These calculated values have been blurred a little, so none is exact.

Method: approximate HSE06 hybrid DFT; property: ΔE for solute transfer (bulk GaAs → bulk In0.5Ga0.5P); structure: In0.5Ga0.5P on GaAs(001) with Cu incorporated interstitially at the interface (incorporated dose: 1.56x10^14 at/cm2); value: -0.2 eV.
For the CBO (CdPSe3 − ZrNI) for a CdPSe3/ZrNI van der Waals heterostructure, the approximate r²SCAN+rVV10 with HSE06 band edges value is 0.20 eV.
The approximate HSE06 hybrid DFT complex binding energy (neutral pair from neutral constituents, > 0 is attractive) for H_i-Si_Ge in diamond-cubic germanium is -0.3 eV.
With approximate r²SCAN+rVV10, the separation work for TiSi2(111) (C54 type) covered by Ag(111) is 1.73 J m-2.
The approximate HSE06 (VASP, unrelaxed) value of the energy of segregation from the bulk for P_Si at the a-Ti0.50(Si,Ge)0.50/Si0.5Ge0.5 contact (wide sample 4, layer 5, site 3, nearest neighbors: 4 Si) is -0.60 eV.
Entry for V_Zn-V_Zn in zincite (zinc oxide): approximate r2SCAN meta-GGA metastable charge-state transition level (2−/3−) referenced to the VBM = about 1.03 eV.
